In place of calculations or measurements, all entries below give a machine-learned model's estimate of what the named method would yield. Some random noise has been added.

With the ML-r2SCAN+rVV10 functional, the relaxed separation energy per unit area for Ta(110) deposited over F at 0.70 monolayer coverage on Ti5Si3(10-10) (Mn5Si3 structure) (remark: this method has passed no lab check, and failed one on pairs that react) works out to 1.0 J/m².
In the case of the Cu_i defect next to C at a site normally held by O in rutile GeO2, the binding energy (separated minus paired, all defects neutral) from ML-HSE06 is 2.3 eV.
Modelling Ag at an interstitial site and the Ti_i defect in adjacent positions in the crystalline InGaZnO4, with Ga and Zn ordered in rows lattice with ML-HSE06, one finds that the neutral-state binding energy is 0.3 eV.
The ML-r2SCAN data give the separation energy per unit area (after relaxation, impurity kept on the side that minimizes the energy) for the interface between Pd(111) and CaO(110) (rock salt structure) containing a sheet density of 1.2e15 S atoms per cm² (remark: not checked against measurements) as about 0.8 J/m2.
For reference, the ML-HSE06 neutral-pair binding energy (positive when the pair is more stable than its separate neutral parts) for SiGe, ordered as zinc blende (the real alloy is random) containing the Cu_i defect and a single Br atom replacing Si as nearest neighbours is 1.9 eV.
When an interface between Pd and SiGe(001) containing a substitutional Bi atom (remark: an idealized interface) is treated with ML-r2SCAN, the best-site segregation energy (interface minus semiconductor interior) is -1.3 eV.
